Calculated results with some random noise added

- ferroelectric orthorhombic HfO2, indium in place of one hafnium atom: approximate HSE06 transition level above valence band (0/-1) 0.96 eV